Values estimated by a neural network for possibly hypothetical materials.

[ML-r2SCAN+U] Cd2La2O5 (space group #15), neutral V_O defect, O-rich: E_form = 3.67 eV